Neural-network predictions for real and hypothetical materials:

With an ML model of a learned potential, we obtain for a-Si₀.₇₇Y₀.₂₃O₀.₉₄₂N₀.₆₂₈ a mass density of 3.32 g/cc.
With an ML model of a learned potential, we obtain for amorphous 40.7Y₂O₃–22La₂O₃–29.3SiO₂–8.1MgO (mol%) a mass density of 5.00 g/cc.
With an ML model of a learned potential, we obtain for a-Si₀.₅₁Sr₀.₄₉O₁.₀₀₇N₀.₃₃₆ a mass density of 3.69 g/cc.
Calculations on a-Si₂₆S₇₄ with an ML model of a learned potential yield a mass density of 1.79 g/cc.
Calculations on amorphous Si61Y30Al9 oxynitride with 14% N with an ML model of a learned potential yield a mass density of 3.37 g/cc.
Calculations on amorphous 85.2GeO₂–9.3Sc₂O₃–5.5MgO (mol%) with an ML model of a learned potential yield a mass density of 3.46 g/cc.
Calculations on amorphous 29La₂O₃–40SiO₂–31MgO (mol%) with an ML model of a learned potential yield a mass density of 4.69 g/cc.
Calculations on a-Si₀.₉₄Al₀.₀₃Y₀.₀₃O₁.₀₀₆N₀.₆₄₃ with an ML model of a learned potential yield a mass density of 2.71 g/cc.
Calculations on a-Sr₀.₈₃Si₀.₁₇O₀.₇₂₆N₀.₂₉₆ with an ML model of a learned potential yield a mass density of 4.17 g/cc.
With an ML model of a learned potential, we obtain for amorphous 78.4SiO₂–17Y₂O₃–4.7TiO₂ (mol%) a mass density of 3.10 g/cc.
With an ML model of a learned potential, we obtain for amorphous Si62Sr38 oxide a mass density of 3.21 g/cc.
With an ML model of a learned potential, we obtain for amorphous 77.3SiO₂–22.7La₂O₃ (mol%) a mass density of 3.90 g/cc.
With an ML model of a learned potential, we obtain for amorphous Si48Sc35Ta17 oxide a mass density of 3.70 g/cc.
With an ML model of a learned potential, we obtain for a-Ge₂₀Ga₃₄S₃₆Se₁₀ a mass density of 3.93 g/cc.
Calculations on a-Ge₂₄As₂₁S₅₅ with an ML model of a learned potential yield a mass density of 3.02 g/cc.
Calculations on amorphous S67Mg33 oxynitride with 18% N with an ML model of a learned potential yield a mass density of 3.06 g/cc.
With an ML model of a learned potential, we obtain for a-Ge₂₁Si₁₅Se₄₆Ga₁₈ a mass density of 4.27 g/cc.
Calculations on amorphous S21As13Te66 with an ML model of a learned potential yield a mass density of 5.14 g/cc.
With an ML model of a learned potential, we obtain for amorphous Ge72Ta13Sc8Ti7 oxide a mass density of 3.87 g/cc.
Calculations on a-Ge₁₇Si₁₄Te₆₉ with an ML model of a learned potential yield a mass density of 4.86 g/cc.
With an ML model of a learned potential, we obtain for a-Ge₂₄Si₁₁Ga₄Te₆₁ a mass density of 4.94 g/cc.
With an ML model of a learned potential, we obtain for amorphous 74SiO₂–26MgO (mol%) a mass density of 2.35 g/cc.
Calculations on a-Sb₁₆Ge₃₂Si₈S₄₄ with an ML model of a learned potential yield a mass density of 3.65 g/cc.
With an ML model of a learned potential, we obtain for amorphous Ta59Si41 oxynitride with 36% N a mass density of 5.73 g/cc.